ML-r²SCAN predicts that InCaIrH6 (F-43m) has a universal anisotropy index (5G_V/GR + KV/KR − 6) of 0.155. ML-r²SCAN gives PdSiAuAl (No. 99) a universal anisotropy index (5G_V/GR + KV/KR − 6) of 3.6. ML-r²SCAN gives FeCo2BN (No. 123) a universal anisotropy index (5G_V/GR + KV/KR − 6) of 0.42. ML-r²SCAN+rVV10 gives C12H24INaN6 (No. 148) a universal anisotropy index (5G_V/GR + KV/KR − 6) of 1.14. ML-r²SCAN gives RbNaDy2Fe2O7 (No. 14) a universal anisotropy index (5G_V/GR + KV/KR − 6) of 0.63. ML-r²SCAN gives La4Ni3V (Pmm2) a universal anisotropy index (5G_V/GR + KV/KR − 6) of 1.39. ML-r²SCAN predicts that Hf4BiSbN2 (No. 187) has a universal anisotropy index (5G_V/GR + KV/KR − 6) of 0.79. ML-r²SCAN+U predicts that HfVSi2O7 (No. 5) has a universal anisotropy index (5G_V/GR + KV/KR − 6) of 0.73.